Si0.58Ge0.32W0.1O2.1 glass by ML-r2SCAN+rVV10 (remark: a learned potential made the glass) → modulus of elasticity 54 GPa